# Predictions of a model fitted to DFT for possibly hypothetical materials

With ML-r2SCAN with HSE06 band edges, we obtain for CaMg2/Si(001) (remark: this method failed a lab check) an n-type Schottky barrier of 0.2 eV.

With ML-r2SCAN with HSE06 band edges, we obtain for ZrGe on AlGaSb2(110) (remark: this method failed a lab check) an n-type Schottky barrier of 0.4 eV.

Calculations on CrB on SiGe(001) with ML-r2SCAN with HSE06 band edges (remark: this method failed a lab check) yield an n-type Schottky barrier of 0.7 eV.

With ML-r2SCAN with HSE06 band edges, we obtain for WC/AlGaN2(10-10) (remark: this method failed a lab check) an n-type Schottky barrier of 1.8 eV.